- Ta(110) [Im-3m] deposited on MgCl2(0001) [P-3m1]: ML-r2SCAN+rVV10 with HSE06 band edges (remark: this method failed a lab check) n-type barrier height 2.0 eV
- CuAuP (P-1): ML-HSE06 predicted band-gap energy 0.0 eV
- Mo3Al2C(110) [P4132] grown on SiO2(10-11) [P3221], coincidence cell 2: ML-r2SCAN+rVV10 (remark: this method failed a lab check) interface separation energy 2.7 J m⁻²
- Zn3Cd9Ni2Pd2 (C2/m): ML-r2SCAN+rVV10 free-carrier plasma frequency 5.4 eV
- V5Ag8Na2K3Li2O20 (C2): ML-r2SCAN+rVV10 predicted band-gap energy 1.8 eV
- BaAl2P4O14 (P-1), tungsten replacing oxygen, in the growth that favours it most: ML-r2SCAN with HSE06 band edges (remark: further charges may be stable) ΔHf (EF = E_VBM + Eg/2) 6.2 eV
- Ga4NiGeBi2Se2 (Amm2): ML-HSE06 predicted band-gap energy 0.0 eV
- ZnSe(111)A [F-43m]/AgScSe2(10-10) [P-3m1]: ML-r2SCAN+rVV10 with HSE06 band edges valence band offset Ev(film) − Ev(substrate) -0.9 eV
- ML MoSe2 contacted by ZrSiSe: ML-r2SCAN+rVV10 with HSE06 band edges (remark: this method failed a lab check) n-type barrier height 1.2 eV
- Mg3SSe2 (Cc), nitrogen replacing selenium: ML-HSE06 (remark: further charges may be stable) (1+/0) donor level above the valence band 0.4 eV
- P4/mmm TaRu(101) on I4/mcm SrS2(112), fit 4: ML-r2SCAN+rVV10 (remark: this method failed a lab check) interface separation energy 2.7 J m⁻²
- Zn3MgTe4 (P-43m), tellurium hopping between interstitial positions, path: the easiest: ML-r2SCAN+rVV10 on a learned potential's paths barrier height for migration 0.2 eV